According to ML-r2SCAN+rVV10, Rh2Cs3Br9 (No. 194) (absolute temperature 300 K) has a Γ_4ph as a percentage of Γ_total for heat-carrying phonons of 12.5.
According to ML-r2SCAN+rVV10, Bi2Sc2Cs2S (No. 139) has an imaginary part of the relative permittivity at 633 nm of 7.8.